# Properties predicted by machine learning for possibly hypothetical materials

[ML-r2SCAN] gadolinium copper sulfide (Gd2CuS4) in I4cm, #108, (103) slab, from the bulk band edges: EA = 4.64 eV
[ML-r2SCAN] NdZnP5O10(221) surface in Cmme, #67, from the bulk band edges (remark: 4f levels left out): EA = 2.59 eV
[ML-r2SCAN] barium zinc fluoride (BaZn2F6) in P-31m, #162, (10-11) slab, from the bulk band edges: EA = 2.63 eV
[ML-r²SCAN+rVV10] sodium scandium uranium selenide (Na2Sc2USe6) in C2/m, #12, (11-1) slab, from the bulk band edges: EA = 4.14 eV